compound & space group & functional & maximum phonon wavenumber [1/cm] \\
\hline
orthorhombic Ti5V & Amm2, no. 38 & ML-r2SCAN meta-GGA & 288 \\
MgThO3 & R-3 & ML-r2SCAN meta-GGA & 659 \\